{"formula": "Ca2CuGe2O7", "sg": "P-421m", "xc": "ML-r2SCAN", "hole effective mass [mₑ]": 9.7}
{"formula": "Ho2Hg(SO4)2(GeO3)2", "sg": "P-1", "xc": "ML-r2SCAN", "hole effective mass [mₑ]": 6.6}
{"formula": "Ag2 F12 Na4 Sn3", "sg": "Cmmm, no. 65", "xc": "ML-r2SCAN+rVV10", "hole effective mass [mₑ]": 3.09}
{"formula": "Al4SnSb2Te", "sg": "I-42m", "xc": "ML-HSE06 with spin-orbit coupling where it matters, averaged at 300 K, over all directions", "⟨mh*⟩ (HSE06) [mₑ]": 0.39}
{"formula": "Rb2Sn(IO3)6", "sg": "P3m1", "xc": "ML-r2SCAN", "hole effective mass [mₑ]": 4.7}
{"formula": "Cl6 Mg1 Ti1 Tl1", "sg": "Cc, no. 9", "xc": "ML-r2SCAN+U+rVV10", "hole effective mass [mₑ]": 9.6}
{"formula": "Mn1 N1 Sb1 Th1", "sg": "P4/nmm, no. 129", "xc": "ML-r2SCAN", "hole effective mass [mₑ]": 0.50}
{"formula": "Tl2ScP2S7", "sg": "C2/m", "xc": "ML-r2SCAN+rVV10", "hole effective mass [mₑ]": 1.69}
{"formula": "Ge1 K2 P2", "sg": "Ibam, no. 72", "xc": "ML-r2SCAN+rVV10", "hole effective mass [mₑ]": 1.25}
{"formula": "Cs3 In2 Se3 Te12 Y3", "sg": "P-1, no. 2", "xc": "ML-r2SCAN+rVV10", "hole effective mass [mₑ]": 0.90}
{"formula": "K4TiO4", "sg": "P-1", "xc": "ML-r2SCAN", "hole effective mass [mₑ]": 15.6}
{"formula": "Al1 Mo1 N16 Sc3", "sg": "P3m1, no. 156", "xc": "ML-r2SCAN", "hole effective mass [mₑ]": 3.19}
{"formula": "ScAlTiO5", "sg": "Pnnm", "xc": "ML-r2SCAN", "hole effective mass [mₑ]": 2.29}
{"formula": "Cs3 Cu1 F9 Sr2", "sg": "C2/m, no. 12", "xc": "ML-r2SCAN", "hole effective mass [mₑ]": 33}
{"formula": "BaMnSiO4", "sg": "Cmcm", "xc": "ML-r2SCAN+rVV10", "hole effective mass [mₑ]": 5.0}
{"formula": "Ag1 Fr1 H2", "sg": "Pnna, no. 52", "xc": "ML-r2SCAN", "hole effective mass [mₑ]": 1.40}
{"formula": "Ca2 Gd2 O5", "sg": "Pbam, no. 55", "xc": "ML-r2SCAN", "hole effective mass [mₑ]": 2.71}
{"formula": "Be1 Ge2 N4 Zn1", "sg": "I-42m, no. 121", "xc": "ML-r2SCAN", "hole effective mass [mₑ]": 0.95}
{"formula": "Ba1 O8 P2 Pt1", "sg": "P-3, no. 147", "xc": "ML-r2SCAN+U", "hole effective mass [mₑ]": 4.0}
{"formula": "Br2 Cd1 Se4 Sn1 Ti1", "sg": "P3m1, no. 156", "xc": "ML-r2SCAN+rVV10", "hole effective mass [mₑ]": 1.04}
{"formula": "Ba2 Cr1 Cu3 O8 Pd2", "sg": "P222_1, no. 17", "xc": "ML-r2SCAN", "hole effective mass [mₑ]": 3.13}
{"formula": "Ag3 Cl18 Si3 Ti1", "sg": "P-3, no. 147", "xc": "ML-r2SCAN", "hole effective mass [mₑ]": 11.1}
{"formula": "Al1 Mg14 Ni4 O28 Sc6", "sg": "P2_1, no. 4", "xc": "ML-r2SCAN+U", "hole effective mass [mₑ]": 11.3}
{"formula": "Cd1 Mn1 Sr1 Te3", "sg": "R-3m, no. 166", "xc": "ML-r2SCAN+rVV10", "hole effective mass [mₑ]": 0.78}
{"formula": "Ge5 O18 Si3 Sr2", "sg": "P-6, no. 174", "xc": "ML-r2SCAN", "hole effective mass [mₑ]": 5.7}
{"formula": "Ba5Ti2N6", "sg": "P-1", "xc": "ML-r2SCAN+rVV10", "hole effective mass [mₑ]": 3.9}
{"formula": "Br2 I1 K3", "sg": "P-3m1, no. 164", "xc": "ML-r2SCAN+rVV10", "hole effective mass [mₑ]": 2.76}
{"formula": "Mn1 Na2 O3", "sg": "C2/m, no. 12", "xc": "ML-r2SCAN+U", "hole effective mass [mₑ]": 6.3}
{"formula": "InFrUBr6", "sg": "P-31c", "xc": "ML-r2SCAN+U", "hole effective mass [mₑ]": 3.02}
{"formula": "B2 Cs1 O6 Sb1", "sg": "Cc, no. 9", "xc": "ML-r2SCAN", "hole effective mass [mₑ]": 5.3}
{"formula": "Be1 Cu2 S4 Si1", "sg": "Pmn2_1, no. 31", "xc": "ML-r2SCAN", "hole effective mass [mₑ]": 0.93}
{"formula": "dicesium chromate", "sg": "Pnma, no. 62", "xc": "ML-r2SCAN", "hole effective mass [mₑ]": 10.0}